Machine-learning estimates, not calculations

| formula | symmetry | case | functional | remark | result |
|---|---|---|---|---|---|
| 4H-SiC | P63mc | P on C's site next to Sb on Si's site | ML-HSE06 | shallow levels aren't counted | ε(2+/0) − Ev 2.68 eV |
| m-ZrO₂ | - | pair made of a F-for-O substitution and a Li-for-Zr substitution | ML-estimated HSE06 | shallow levels aren't counted | ε(2+/+) − Ev 0.44 eV |
| wurtzite BeO | P63mc | Li on Be's site next to Zr on Be's site | surrogate HSE06 | shallow levels aren't counted | ε(+/0) − Ev 6.5 eV |
| cubic CaF₂ | - | pair made of a Sc-for-Ca substitution and Na at an interstitial site | ML-HSE06 | shallow levels aren't counted | ε(+/0) − Ev 7.84 eV |